Neural-network predictions (not first-principles results)

Calculations on interstitial Ba (Ba_i) diffusion in BaGa4O7 (C2/c) (ion charge: 2, path: the easiest) with ML-HSE06 on a learned potential's paths yield a migration energy barrier of 0.60 eV.
With ML-r²SCAN+rVV10, we obtain for P42/mmc PtS(101) on I-42m NiSi3P4(100) (remark: this method failed a lab check) an ideal work of separation of 1.38 J m⁻².
Calculations on amorphous SiO2/HfO2 with an oxide layer of 75% Gd and 25% Eu with ML-r2SCAN (remark: a learned potential made the glass; this method failed a lab check; the HfO2 is largely crystalline) yield a change in threshold voltage of -0.451 V.
Calculations on the (10-12) surface plane of Tl3Se2 (P-3m1) with ML-r2SCAN yield a work function φ of 4.13 eV.